Machine-learning estimates, not calculations

estimated r²SCAN+rVV10 gives A-type Nd2O3(0001) on a trigonal SnSe2(0001) substrate a work of separation W_sep of 0.5 J m⁻².
estimated r²SCAN+rVV10 predicts that kesterite Cu2ZnSnS4(100) on a monoclinic Y2MoO6(100) substrate has a work of separation W_sep of 1.5 J m⁻².
estimated r²SCAN+rVV10 gives a film of Zr(0001) on Si2N2O(110) (remark: this method failed its lab check) a work of separation W_sep of 2.9 J m⁻².
estimated r²SCAN+rVV10 predicts that cubic LaCd(111) on a cubic TiIr3(111) substrate has a work of separation W_sep of 3.4 J m⁻².
estimated r²SCAN+rVV10 gives tetragonal Mo3B2(110) on a cubic FeSi(110) substrate (remark: this method failed a lab check: work of separation) a work of separation W_sep of 5 J m⁻².
estimated r²SCAN+rVV10 predicts that cubic LuPd(110) on a zircon-type HfSiO4(110) substrate (remark: this method failed a lab check: work of separation) has a work of separation W_sep of 1.8 J m⁻².
estimated r²SCAN+rVV10 predicts that cubic HoTl(100) on a cubic CoAl(100) substrate has a work of separation W_sep of 4.1 J m⁻².
estimated r²SCAN+rVV10 predicts that tetragonal Ni2B(110) on a rock-salt ThP(100) substrate has a work of separation W_sep of 3.1 J m⁻².
estimated r²SCAN+rVV10 gives a film of Zr(0001) on OsB2(110) (remark: this method has passed no lab check, and failed one on pairs that react) a work of separation W_sep of 5.1 J m⁻².
estimated r²SCAN+rVV10 gives tetragonal TiAl(110) on a spinel Co3O4(100) substrate (remark: this method failed a lab check: work of separation) a work of separation W_sep of 5.9 J m⁻².
estimated r²SCAN+rVV10 gives hexagonal AuSn(10-11) on a trirutile MgSb2O6(100) substrate (remark: this method failed a lab check: work of separation) a work of separation W_sep of 1.3 J m⁻².
estimated r²SCAN+rVV10 predicts that orthorhombic Cu2GeTe3(010) on a cubic CrN(100) substrate (remark: this method failed a lab check: work of separation) has a work of separation W_sep of 0.8 J m⁻².
estimated r²SCAN+rVV10 gives fcc Pb(100) on a cubic PdCu3(110) substrate a work of separation W_sep of 2.4 J m⁻².
estimated r²SCAN+rVV10 gives cubic MgAl2O4(100) on a zinc-blende BeTe(100) substrate a work of separation W_sep of 2.7 J m⁻².
estimated r²SCAN+rVV10 gives hexagonal Nb3Te4(10-10) on a C15 YRh2(110) substrate a work of separation W_sep of 2.3 J m⁻².
estimated r²SCAN+rVV10 predicts that hexagonal NiSb(10-10) on a CsCl-type ThTe(100) substrate has a work of separation W_sep of 3.1 J m⁻².
estimated r²SCAN+rVV10 gives Pm-3m LaPd3(100) on I4/mmm SrGa4(101) a work of separation W_sep of 3.1 J m⁻².
estimated r²SCAN+rVV10 gives B2 ErMg(111) on a fcc Co(110) substrate a work of separation W_sep of 3.4 J m⁻².
estimated r²SCAN+rVV10 predicts that cubic YMg(111) on a rutile RuO2(101) substrate has a work of separation W_sep of 7.1 J m⁻².
estimated r²SCAN+rVV10 predicts that orthorhombic YSi(010) on a cubic NbO(110) substrate has a work of separation W_sep of 2 J m⁻².
estimated r²SCAN+rVV10 predicts that cubic BAs(110) on a tetragonal BaTiO3(110) substrate has a work of separation W_sep of 1.5 J m⁻².
estimated r²SCAN+rVV10 predicts that a film of Nb(110) on TiB(101) (remark: this method has passed no lab check, and failed one on pairs that react) has a work of separation W_sep of 5.2 J m⁻².
estimated r²SCAN+rVV10 predicts that Pnma BaI2(001) on Cmc21 Al4CO4(110) has a work of separation W_sep of 0.6 J m⁻².
estimated r²SCAN+rVV10 predicts that Fm-3m Cu(111) on P63/mmc NiSb(0001) has a work of separation W_sep of 3 J m⁻².
estimated r²SCAN+rVV10 gives hexagonal V2AlC(0001) on a tetragonal MgSiAs2(001) substrate (remark: this method failed a lab check: work of separation) a work of separation W_sep of 3.1 J m⁻².
estimated r²SCAN+rVV10 gives rhombohedral LaCuO3(01-12) on a tetragonal Ga2AsP(001) [zincblende (100)] substrate (remark: this method failed a lab check: work of separation) a work of separation W_sep of 3.1 J m⁻².
estimated r²SCAN+rVV10 predicts that rhombohedral HgIn(01-12) on a rhombohedral Bi2GeTe4(0001) substrate (remark: this method failed a lab check: work of separation) has a work of separation W_sep of 0.5 J m⁻².
estimated r²SCAN+rVV10 gives P6/mmm YCu5(11-21) on R-3m KSmS2(0001) (remark: this method failed a lab check: work of separation) a work of separation W_sep of 0.4 J m⁻².
estimated r²SCAN+rVV10 predicts that cubic LaTe(100) on a fcc Pt(100) substrate has a work of separation W_sep of 3.2 J m⁻².
estimated r²SCAN+rVV10 gives monoclinic BaBiO3(10-1) on an orthorhombic LaYO3(001) substrate a work of separation W_sep of 2.1 J m⁻².
estimated r²SCAN+rVV10 predicts that I4/mmm Ba2ZnN2(001) on R-3m KYS2(10-14) has a work of separation W_sep of 1.2 J m⁻².
estimated r²SCAN+rVV10 predicts that hexagonal Zr(0001) on a rutile IrO2(101) substrate has a work of separation W_sep of 6.5 J m⁻².